formula	symmetry	functional	result
Cs2KMg2H7	I4/mmm	ML-HSE06	predicted E_g 4.07 eV
Ti(PtO₃)₂	No. 147	ML-r2SCAN	E_form -1.46 eV per atom